ML-r2SCAN gives amorphous Hf59La36Sc5 oxide (remark: a learned potential made the glass) a static dielectric constant of 21.4.